Estimates, from a fitted model

For each compound: ML-estimated forbidden gap [electron volts]; ML-estimated Young's modulus [GPa]; ML-estimated melting point T_m [kelvin]; ML-estimated nanoindentation hardness [HV]
CuGaS0.3Se1.7 = 1.8 80 1300 370
Bi1.88In0.12Se3 = 0.58 46 990 110
SnZn2GeAs4 = 0.9 90 1100 558
CsGaSn2S6 = 2.8 37 1100 220
InMg2CaN3 (space group P63/mmc, #194) = 2.2 170 1600 742
CsSrPS4 = 3.9 28 1200 150
YP2O4Cl (space group P4212, #90) = 4.7 47 840 370
SmBAs2O8 = 5.2 120 1400 657